{"formula": "P63/mmc Ti3Al(10-10) on P63/mmc AgAlO2(11-20)", "xc": "ML-r²SCAN+rVV10 with HSE06 band edges", "remark": "this method failed a lab check", "electron Schottky barrier [eV]": 0.63}
{"formula": "Pm-3m ScAl3(100) on Pm-3m BaZrO3(100)", "xc": "ML-r²SCAN+rVV10 with HSE06 band edges", "remark": "this method failed a lab check", "electron Schottky barrier [eV]": 0.66}
{"formula": "Pnma Co2Si(101) on I-42m Cu2CdSnS4(103)", "xc": "ML-r²SCAN+rVV10 with HSE06 band edges", "remark": "this method failed a lab check", "electron Schottky barrier [eV]": 0.28}
{"formula": "Fm-3m Al(110) on P-3m1 CaO2H2(0001)", "xc": "ML-r²SCAN+rVV10 with HSE06 band edges", "remark": "this method failed a lab check", "electron Schottky barrier [eV]": 2.33}
{"formula": "I4/mmm NbPd3(001) on P3121 BaZnO2(01-12)", "xc": "ML-r²SCAN+rVV10 with HSE06 band edges", "remark": "this method failed a lab check", "electron Schottky barrier [eV]": 0.90}
{"formula": "Im-3m Mo(100) on I-4 ZnIn2Te4(100)", "xc": "ML-r²SCAN+rVV10 with HSE06 band edges", "remark": "this method failed a lab check", "electron Schottky barrier [eV]": 0.90}
{"formula": "Cmcm TiSi2(010) on F-43m LiZnP(110)", "xc": "ML-r²SCAN+rVV10 with HSE06 band edges", "remark": "this method failed a lab check", "electron Schottky barrier [eV]": 0.92}
{"formula": "Pm-3m YPt3(111) on P21/c TaON(11-1)", "xc": "ML-r²SCAN+rVV10 with HSE06 band edges", "remark": "this method failed a lab check", "electron Schottky barrier [eV]": 0.71}
{"formula": "Cmcm ZrGe2(010) on P4mm PbTiO3(100)", "xc": "ML-r²SCAN+rVV10 with HSE06 band edges", "remark": "this method failed a lab check", "electron Schottky barrier [eV]": 0.29}
{"formula": "Cmcm BaPd(010) on I-42d ZnSiAs2(100)", "xc": "ML-r²SCAN+rVV10 with HSE06 band edges", "remark": "this method failed a lab check", "electron Schottky barrier [eV]": 1.02}
{"formula": "Fm-3m Ag(111) on P63mc AlN(0001)A", "xc": "ML-r²SCAN+rVV10 with HSE06 band edges", "remark": "this method failed a lab check", "electron Schottky barrier [eV]": 2.78}
{"formula": "Pmmn RuB2(110) on P-3m1 BaMg2P2(10-11)", "xc": "ML-r²SCAN+rVV10 with HSE06 band edges", "remark": "this method failed a lab check", "electron Schottky barrier [eV]": 0.46}